Rough figures, taken from calculations and perturbed at random.

The entry for the Mn-on-Ga or Mn-on-In substitutional defect at the interface of In0.25Ga0.75As on (001) GaAs (1.56 x 10^14 cm^-2) records the approximate hybrid DFT (HSE06) E_seg (relative to bulk In0.25Ga0.75As) as about 0.02 eV.
The approximate DFT (r2SCAN) functional places the E_seg (relative to bulk GaAs) for phosphorus occupying the arsenic site at the boundary between the Al0.5Ga0.5As layer and the underlying GaAs(001) (1.56 x 10^14 cm^-2) at -0.03 eV.
In the approximate DFT (r2SCAN) description of H as an interstitial at the interface of Si0.5Ge0.5 on Si(001) (1.69×10¹⁴ per cm²) (remark: the alloy is an ordered stand-in), the E_seg (relative to bulk Si0.5Ge0.5) is about -0.05 eV.
For the E_seg (relative to bulk Si0.25Ge0.75) of S in place of Ge or Si at the interface of Ge on Si0.25Ge0.75(001) (1.59×10¹⁴ per cm²) (remark: the alloy is an ordered stand-in), approximate hybrid DFT (HSE06) yields about 0.0 eV.
Result for the Si0.5Ge0.5/Si(111) heterojunction with Sn on an interfacial Ge or Si site (0.65 x 10^14 cm^-2) (remark: the alloy is an ordered stand-in), approximate DFT (r2SCAN) level, energy change on moving the impurity from bulk silicon to the interface: about 0.0 eV.
System: Bi in place of As at the interface of AlAs on GaAs(001) (1.56×10¹⁴ per cm²); functional: approximate DFT (r2SCAN); E_seg (relative to bulk AlAs): about -0.42 eV.
For reference, the approximate hybrid DFT (HSE06) E_seg (relative to bulk Si0.75Ge0.25) for Al in place of Ge or Si at the interface of Si on Si0.75Ge0.25(001) (1.66×10¹⁴ per cm²) (remark: the alloy is an ordered stand-in) is -0.10 eV.
Method: approximate DFT (r2SCAN); property: energy change on moving the impurity from bulk silicon to the interface; structure: Se_Si at the GaP/Si(001) heterointerface (1.69 x 10^14 cm^-2); value: -0.2 eV.
The E_seg (relative to bulk Si0.75Ge0.25) that approximate hybrid DFT (HSE06) assigns to interstitial sodium at the interface of silicon grown on (001)-oriented Si0.75Ge0.25 (1.66 x 10^14 cm^-2) (remark: the alloy is an ordered stand-in) is about -0.03 eV.
The short answer is that the approximate DFT (r2SCAN) E_seg (relative to bulk In0.5Al0.5As) for Si in place of Al, Ga or In at the interface of In0.5Al0.5As on In0.5Ga0.5As(001) (0.72×10¹⁴ per cm²) is about -0.18 eV.
This section concerns the Sn-on-Ga or Sn-on-In substitutional defect at the interface of In0.5Ga0.5As on (001) InP (1.43 x 10^14 cm^-2), whose E_seg (relative to bulk In0.5Ga0.5As) in approximate hybrid DFT (HSE06) is about 0.0 eV.
For O in an interfacial interstitial site of the GaAs/Ge(110) heterostructure (1.46 x 10^14 cm^-2), we find the approximate DFT (r2SCAN) E_seg (relative to bulk GaAs) to be about -0.7 eV.
In the approximate DFT (r2SCAN) description of sulfur occupying the arsenic site at the boundary between the In0.5Al0.5As layer and the underlying In0.5Ga0.5As(001) (0.72 x 10^14 cm^-2), the E_seg (relative to bulk In0.5Al0.5As) is about -0.17 eV.
